According to ML-DFT-r2SCAN, LiTaMn3Pd5Ru2Pb (space group C2/m) has an estimated band gap of 0.00 eV.
According to ML-DFT-PBEsol, ZrZnSc (space group F222) has an estimated band gap of 0.00 eV.
At the ML-r2SCAN+U level, Sr2ScMoO6 (space group P4_2/mnm) shows an estimated band gap of 0.77 eV.
According to ML-DFT-r2SCAN, NiMg3Ge2 (space group Ibam) has an estimated band gap of 0.00 eV.
At the ML-r2SCAN+rVV10 level, boron monohydride (BH) (space group P-3m1) shows an estimated band gap of 4.91 eV.
At the ML-DFT-r2SCAN level, CuNiSeS (space group R3m) shows an estimated band gap of 0.00 eV.
At the ML-DFT-r2SCAN level, Ni5PdSb2 (space group I-4m2) shows an estimated band gap of 0.00 eV.
According to ML-r2SCAN+rVV10, C16H9NO6 (space group Pc) has an estimated band gap of 2.12 eV.
At the ML-r2SCAN+U level, TiRe3Ge2O12 (space group I4_1md) shows an estimated band gap of 0.43 eV.
At the ML-r2SCAN+rVV10 level, Na3Tl5Ag2O10 (space group Pm-3m) shows an estimated band gap of 0.00 eV.
At the ML-DFT-r2SCAN level, V4AuSiC2 (space group P-6m2) shows an estimated band gap of 0.00 eV.
At the ML-DFT-r2SCAN level, Y3WN5 (space group I4/mcm) shows an estimated band gap of 1.15 eV.